Within ML-r2SCAN+rVV10 with HSE06 band edges, Fm-3m Al(110) on Pnma CaZrO3(100) (remark: this method failed a lab check) is found to have an electron injection barrier of 1.2 eV.
NdSb(100) on top of Sb$_{2}$S$_{3}$(100) was studied in ML-r2SCAN+rVV10 with HSE06 band edges (remark: this method failed a lab check; 4f levels left out), where its electron injection barrier equals 0.3 eV.
NbGa$_{3}$(001) on top of TlF(100) was studied in ML-r2SCAN+rVV10 with HSE06 band edges (remark: this method failed a lab check), where its electron injection barrier equals 0.7 eV.
Within ML-r2SCAN+rVV10 with HSE06 band edges, Fm-3m ErSb(100) on P42/mnm CoF2(110) (remark: this method failed a lab check; 4f levels left out) is found to have an electron injection barrier of 2.0 eV.
Within ML-r2SCAN+rVV10 with HSE06 band edges, P-6m2 TaN(10-10) on P42/nmc ZrO2(001) (remark: this method failed a lab check) is found to have an electron injection barrier of 2.0 eV.
PrHg(110) on top of TaRuSb(110) was studied in ML-r2SCAN+rVV10 with HSE06 band edges (remark: this method failed a lab check; 4f levels left out), where its electron injection barrier equals 0.6 eV.
Within ML-r2SCAN+rVV10 with HSE06 band edges, I4/mmm TiAl3(001) on Fd-3m C(111), fit 3 (remark: this method failed a lab check) is found to have an electron injection barrier of 4.2 eV.
Within ML-r2SCAN+rVV10 with HSE06 band edges, NiAl(110) on top of BaSrTi$_{2}$O$_{6}$(100) [perovskite (110)] (remark: this method failed a lab check) is found to have an electron injection barrier of 0.1 eV.
FeAl$_{6}$(001) on top of CoS$_{2}$(100) was studied in ML-r2SCAN+rVV10 with HSE06 band edges (remark: this method failed a lab check), where its electron injection barrier equals 0.6 eV.
Within ML-r2SCAN+rVV10 with HSE06 band edges, Al(100) on top of BaO(100) (remark: this method failed a lab check) is found to have an electron injection barrier of 0.4 eV.
Ta$_{2}$AlC(0001) on top of CaS(100) was studied in ML-r2SCAN+rVV10 with HSE06 band edges (remark: this method failed a lab check), where its electron injection barrier equals 0.2 eV.
Within ML-r2SCAN+rVV10 with HSE06 band edges, MgPd(110) on top of AlN(0001)A (remark: this method failed a lab check) is found to have an electron injection barrier of 2.9 eV.